compound & symmetry & system & method & remark & result \\
\hline
tetragonal cadmium thioaluminate & I-4, tetragonal & - & ML-DFT (r2SCAN) & - & isotopically pure average lattice thermal conductivity at 300 K (r2SCAN, BTE) 7.2 W m⁻¹ K⁻¹ \\
Sr3SiC & Cmcm & neutral C vacancy, C-rich & ML-DFT (r2SCAN) & - & E$_{form}$ 0.94 eV \\
orthorhombic Sc$_3$Pd$_2$Ga$_9$ & Immm, orthorhombic & - & ML-DFT (r2SCAN) & - & electron-phonon resistivity at 300 K 37.1 μΩ·cm \\
orthorhombic La$_{10}$Y$_5$Al$_4$Si$_5$Sn$_{15}$Pd$_6$ & Amm2, orthorhombic & - & ML-DFT (r2SCAN) & - & Drude plasma frequency 2.23 eV \\
hexagonal W$_2$MoSe$_2$S$_4$ & P-6m2, hexagonal & - & ML-r2SCAN+rVV10 & - & hole effective mass 0.85 m0 \\
PtIn$_2$/ZnSe (001) interface & - & - & ML-DFT (r2SCAN) & - & interfacial energy 0.85 J/m² \\
crystalline NbNiC$_2$ gate on HfO$_2$ & - & - & ML-DFT (r2SCAN) & a learned potential made the glass; this method failed a lab check & effective work function 4.48 eV \\
(111)-oriented orthorhombic V$_6$N$_5$ surface & Cmmm, orthorhombic & - & ML-DFT (r2SCAN) & - & E$_{vac}$ − E$_F$ 3.69 eV \\
orthorhombic TiWO$_4$ & Cmmm, orthorhombic & - & ML-r2SCAN+U & - & heat of formation -2.65 eV atom⁻¹ \\
a-In–Zn–Si–O (15.3 at.% In, 13.3 at.% Zn, 11.7 at.% Si and 59.7 at.% O) & - & - & ML-r2SCAN+rVV10 & a learned potential made the glass & Young's modulus E 91 GPa \\
a-PCH (atomic ratio P:C:H = 56:15:29, density 2.216 g/cm³) & - & - & ML-r2SCAN+rVV10 & a learned potential made the glass & Young's modulus E 84 GPa \\
Bi (0001) on a BaO-terminated BaZrO$_3$ (001) substrate & - & - & ML-r2SCAN+rVV10 with HSE06 band edges & - & electron injection barrier 2.84 eV \\
triclinic ZnCu$_{16}$Ni$_{12}$C$_3$ & P1, triclinic & - & ML-DFT (r2SCAN) & - & electron-phonon resistivity at 300 K 20.9 μΩ·cm \\
trigonal Zn$_4$InGaP$_2$S$_4$ & P-3, trigonal & - & ML-DFT (r2SCAN) & - & r2SCAN electronic dielectric constant 6.64 \\
triclinic C$_{13}$H$_{18}$N$_2$O$_7$ & P1, triclinic & - & ML-hybrid DFT (HSE06) & - & estimated band gap 4.52 eV \\
GaSb/AlAs$_{1-x}$Sb$_x$ (x = 0.625) heterojunction, (001) orientation, at the in-plane lattice constant of GaSb & - & - & ML-HSE06 + spin-orbit coupling & this method failed a lab check & VBO (GaSb relative to AlAs$_{0.375}$Sb$_{0.625}$) 0.56 eV \\